Surrogate-model predictions

Calculations on B on Hf's site next to Sr on Hf's site in monoclinic HfO2 in P21/c with surrogate HSE06 yield a complex binding energy ((B_{Hf}-Sr_{Hf})⁻ from B_{Hf}⁻ + Sr_{Hf}⁰, positive means attraction) of 2.15 eV.
With ML-estimated r2SCAN, we obtain for diffusion of the Sn_{C}-V_{C} complex in 3C-SiC in F-43m (+1 charge state) a migration barrier of 7.08 eV.
With surrogate HSE06, we obtain for the C-N pair (C_{O}–N_{i}) in corundum (Al2O3) a complex binding energy ((C_{O}-N_{i})⁺ from C_{O}⁺ + N_{i}⁰, positive means attraction) of 3.84 eV.